Machine-learning estimates, not calculations

Within ML-estimated r2SCAN+rVV10, a film of trigonal platinum diselenide (0001) on orthorhombic SrCaGe(101) (remark: this method failed a lab check: work of separation) is found to have a work of separation of 1.07 J/m^2.

P63/mmc Cd(10-11) on Fm-3m ZrO2(110) was studied in ML-estimated r2SCAN+rVV10 (remark: this method failed a lab check: work of separation), where its work of separation equals 0.84 J/m^2.

a film of cubic nickel disilicide (110) on cubic boron nitride (110) was studied in ML-estimated r2SCAN+rVV10 (remark: this method failed a lab check: work of separation), where its work of separation equals 0.96 J/m^2.

Within ML-estimated r2SCAN+rVV10, a film of orthorhombic Hf₃AlN(001) on hexagonal tungsten disulfide (0001) (remark: this method failed a lab check: work of separation) is found to have a work of separation of 1.31 J/m^2.

Within ML-estimated r2SCAN+rVV10, a film of cubic thorium mononitride (100) on hexagonal niobium digermanide (0001) is found to have a work of separation of 2.42 J/m^2.

Within ML-estimated r2SCAN+rVV10, a film of monoclinic indium tantalate (010) on cubic zirconia(110) is found to have a work of separation of 1.77 J/m^2.

Within ML-estimated r2SCAN+rVV10, a film of cubic Ba₃SnO(100) on orthorhombic Ru₅Si₃(100) is found to have a work of separation of 2.38 J/m^2.

Pd(001) on Pb-ended PbTiO3(100) (tetragonal perovskite structure) was studied in ML-estimated r2SCAN+rVV10 (remark: this method failed a lab check: a work of adhesion's change between two substrates), where its work of separation equals 1.18 J/m^2.

Within ML-estimated r2SCAN+rVV10, a film of hexagonal chromium aluminum carbide (0001) on hexagonal zirconium(101̄0) is found to have a work of separation of 4.47 J/m^2.

Within ML-estimated r2SCAN+rVV10, a film of cubic tetrairon nitride (110) on cubic lanthanum zirconate (110) (remark: this method failed a lab check: work of separation) is found to have a work of separation of 1.32 J/m^2.

Within ML-estimated r2SCAN+rVV10, Pm-3m SrTiO3(110) on Pnma GeSe(100) is found to have a work of separation of 0.4 J/m^2.

F-43m SiGe(110) on R-3 ZnSnF6(01-12) was studied in ML-estimated r2SCAN+rVV10, where its work of separation equals 0.7 J/m^2.